Output of a DFT surrogate for real and hypothetical materials (not first-principles results):

1. Fe3(AsO4)2(102) surface in P21/c, from the bulk band edges: ML-HSE06 ionization energy 6.24 eV
2. TlH3 in R-3c, (01-12) surface, from the bulk band edges: ML-r²SCAN ionization energy 5.50 eV
3. ordered Cd0.75Zn0.25S(101) surface in I-42m, from the bulk band edges: ML-r²SCAN ionization energy 6.37 eV
4. cesium neodymium tetraphosphate (CsNdP4O12) in P21, (20-1) facet, from the bulk band edges: ML-HSE06 (remark: 4f levels left out) ionization energy 9.09 eV
5. Sr2FeF6(01-11) surface in P-3m1, from the bulk band edges: ML-HSE06 ionization energy 5.45 eV
6. bismuth(III) telluride (Bi2Te3) in Fddd, (001) facet, from the bulk band edges: ML-r2SCAN+rVV10 ionization energy 5.13 eV
7. TlNbO4(110) surface in C2/m, from the bulk band edges: ML-HSE06 ionization energy 7.62 eV
8. Sr2FeO3Br(101) surface in P4/nmm, from the bulk band edges: ML-HSE06 ionization energy 5.60 eV